Estimated by a model fitted to DFT

Calculations on InSbS3(001) on a SnO2(101) substrate with estimated r2SCAN+rVV10 yield an interfacial work of separation of 0.67 J/m2.
With estimated r2SCAN+rVV10, we obtain for KYS2(10-14) on a Ba2CaWO6(110) substrate an interfacial work of separation of 1.27 J/m2.
Calculations on LaP(100) on a CdP2(100) substrate with estimated r2SCAN+rVV10 yield an interfacial work of separation of 0.74 J/m2.
Calculations on Ti3AlC(100) on a LaZn5(10-10) substrate with estimated r2SCAN+rVV10 yield an interfacial work of separation of 2.68 J/m2.
Calculations on VNi3(001) on a SrNbO3(101) substrate with estimated r2SCAN+rVV10 yield an interfacial work of separation of 3.07 J/m2.
With estimated r2SCAN+rVV10, we obtain for YSF(0001) on a K2PdCl4(100) substrate an interfacial work of separation of 0.63 J/m2.
With estimated r2SCAN+rVV10, we obtain for CaH2(100) on a SbI3(0001) substrate an interfacial work of separation of 0.31 J/m2.
Calculations on InBi(102) on a Cu2GeTe3(121) substrate with estimated r2SCAN+rVV10 yield an interfacial work of separation of 0.61 J/m2.
Calculations on Ir(111) on an YNbO4(010) substrate with estimated r2SCAN+rVV10 (remark: this method failed a lab check: work of separation) yield an interfacial work of separation of 0.89 J/m2.
Calculations on TlSbTe2(01-12) on a Pr2O2Te(101) substrate with estimated r2SCAN+rVV10 yield an interfacial work of separation of 0.47 J/m2.
With estimated r2SCAN+rVV10, we obtain for I-4 BAsO4(100) on Pn-3m Ag2O(100) an interfacial work of separation of 0.83 J/m2.
Calculations on Ti5Si4(101) on a Nb(100) substrate with estimated r2SCAN+rVV10 yield an interfacial work of separation of 4.47 J/m2.
Calculations on the LiTaO3(10−10) (lithium niobate structure)–Y(0001) interface with estimated r2SCAN+rVV10 (remark: this method failed a lab check: a work of adhesion's change between two substrates) yield an interfacial work of separation of 2.07 J/m2.
With estimated r2SCAN+rVV10, we obtain for P(010) on a MgAl2O4(110) substrate an interfacial work of separation of 0.38 J/m2.
Calculations on Ru(0001) on a CsO(011) substrate with estimated r2SCAN+rVV10 (remark: this method failed a lab check: work of separation) yield an interfacial work of separation of 0.61 J/m2.
With estimated r2SCAN+rVV10, we obtain for the OsO2(110) (rutile structure)–Pt3Sn(111) interface (remark: this method has passed no lab check, and failed one on pairs that react) an interfacial work of separation of 2.11 J/m2.